Surrogate-model predictions

estimated r2SCAN+rVV10 run on Cmcm HfGe2(010) on F-43m TiPtSn(110) (remark: this method failed a lab check: work of separation) finished: ideal work of separation (W_sep) = 2.7 J/m²
estimated r2SCAN+rVV10 run on cubic TbTe(100)/tetragonal InGaAs₂(100) [zincblende (110)] (remark: this method failed a lab check: work of separation) finished: ideal work of separation (W_sep) = 0.9 J/m²
estimated r2SCAN+rVV10 run on cubic BaNbO₃(110)/cubic NdSe(100) finished: ideal work of separation (W_sep) = 1.3 J/m²
estimated r2SCAN+rVV10 run on Cd(0001) on TaB(101) (CrB structure) (remark: this method has passed no lab check, and failed one on pairs that react) finished: separation work = 2.2 J/m²
estimated r2SCAN+rVV10 run on Fm-3m YP(100) on I4/mcm Ta2B(001) finished: ideal work of separation (W_sep) = 2.9 J/m²
estimated r2SCAN+rVV10 run on I41md NbAs(103) on Fm-3m Ni(100) finished: ideal work of separation (W_sep) = 3.3 J/m²
estimated r2SCAN+rVV10 run on monoclinic Te₂O₅(10-1)/rhombohedral Ge₄As₂Te₇(0001) finished: ideal work of separation (W_sep) = 0.3 J/m²
estimated r2SCAN+rVV10 run on orthorhombic HfGe₂(010)/cubic V₃Si(100) finished: ideal work of separation (W_sep) = 3.3 J/m²
estimated r2SCAN+rVV10 run on orthorhombic Co₂Si(001)/orthorhombic BaGeO₃(001) (remark: this method failed a lab check: work of separation) finished: ideal work of separation (W_sep) = 1.1 J/m²
estimated r2SCAN+rVV10 run on cubic MgAg(110)/cubic Ra(110) finished: ideal work of separation (W_sep) = 1.1 J/m²
estimated r2SCAN+rVV10 run on tetragonal In(101)/orthorhombic CaNb₂O₆(010) (remark: this method failed a lab check: work of separation) finished: ideal work of separation (W_sep) = 0.5 J/m²
estimated r2SCAN+rVV10 run on Pt₃Sn(111) on Pd₂Si(11−21) (remark: this method has passed no lab check, and failed one on pairs that react) finished: separation work = 3 J/m²
estimated r2SCAN+rVV10 run on monoclinic Ir₄Si₅(001)/cubic Co₂FeGa(111) finished: ideal work of separation (W_sep) = 4.6 J/m²
estimated r2SCAN+rVV10 run on Fm-3m YB12(110) on Fm-3m LaMg3(110) finished: ideal work of separation (W_sep) = 3.9 J/m²
estimated r2SCAN+rVV10 run on Fm-3m ZrB12(100) on Pnma Nb2C(100) finished: ideal work of separation (W_sep) = 4.5 J/m²
estimated r2SCAN+rVV10 run on RuAl(110) on TaN-ended TaN(10−11) (tungsten carbide structure) (remark: this method has passed no lab check, and failed one on pairs that react) finished: separation work = 3.8 J/m²
estimated r2SCAN+rVV10 run on orthorhombic BaH₂(001)/orthorhombic La₄O₄Se₃(100) finished: ideal work of separation (W_sep) = 0.7 J/m²
estimated r2SCAN+rVV10 run on cubic ZnSe(110)/rhombohedral BiFeO₃(11-20) finished: ideal work of separation (W_sep) = 1.1 J/m²
estimated r2SCAN+rVV10 run on hexagonal Ti₃Al(10-10)/cubic SrSe(100) (remark: this method failed a lab check: work of separation) finished: ideal work of separation (W_sep) = 1.6 J/m²
estimated r2SCAN+rVV10 run on Im-3m W(111) on Pnma Ir3Si4(100) finished: ideal work of separation (W_sep) = 4.6 J/m²
estimated r2SCAN+rVV10 run on orthorhombic SrZrO₃(001)/monoclinic XeF₄(10-2) finished: ideal work of separation (W_sep) = 2.8 J/m²
estimated r2SCAN+rVV10 run on I41md NbP(001) on F-43m SiGe(110) (remark: this method failed a lab check: work of separation) finished: ideal work of separation (W_sep) = 3.8 J/m²
estimated r2SCAN+rVV10 run on K(110) on BaO-terminated BaZrO₃(001) (remark: this method failed a lab check: a work of adhesion's change between two substrates) finished: separation work = 0.3 J/m²
estimated r2SCAN+rVV10 run on trigonal Sc₂C(0001)/cubic Tl₂PtCl₆(111) (remark: this method failed a lab check: work of separation) finished: ideal work of separation (W_sep) = 3.5 J/m²
estimated r2SCAN+rVV10 run on tetragonal MnPt(001)/hexagonal CaIn₂P₂(0001) (remark: this method failed a lab check: work of separation) finished: ideal work of separation (W_sep) = 2.3 J/m²
estimated r2SCAN+rVV10 run on P63/mmc Ti2AlN(0001) on Pnma CoB(001) finished: ideal work of separation (W_sep) = 6.4 J/m²
estimated r2SCAN+rVV10 run on hexagonal Be(0001)/tetragonal BaTe₃(001) (remark: this method failed a lab check: work of separation) finished: ideal work of separation (W_sep) = 0.6 J/m²
estimated r2SCAN+rVV10 run on Ir(111) on Ta₂Si(101) (remark: this method has passed no lab check, and failed one on pairs that react) finished: separation work = 5.1 J/m²
estimated r2SCAN+rVV10 run on cubic Mo(110)/tetragonal CoGa₃(100) finished: ideal work of separation (W_sep) = 3.7 J/m²
estimated r2SCAN+rVV10 run on cubic V₃Ge(111)/rhombohedral Ba₃V₂O₈(0001) (remark: this method failed a lab check: work of separation) finished: ideal work of separation (W_sep) = 1 J/m²
estimated r2SCAN+rVV10 run on cubic LuIr₂(100)/W(100) (Im-3m) finished: ideal work of separation (W_sep) = 5.8 J/m²
estimated r2SCAN+rVV10 run on cubic NbC(100)/orthorhombic BiTi₈O₇(010) finished: ideal work of separation (W_sep) = 2 J/m²